Predictions of a model fitted to DFT for real and hypothetical materials (not simulated directly)

ML-r2SCAN+rVV10 gives AgSBi₃ [No. 12] a reflectance (550 nm) of 53.5 %.
ML-r2SCAN meta-GGA predicts that InNd₂Mg₈ [No. 12] has a reflectance (550 nm) of 67.7 %.
ML-r2SCAN meta-GGA predicts that AuPdGe [No. 186] has a reflectance (550 nm) of 58.8 %.
ML-r2SCAN meta-GGA gives TiNi3Pd9Pt2 [Pnma] a reflectance (550 nm) of 66.5 %.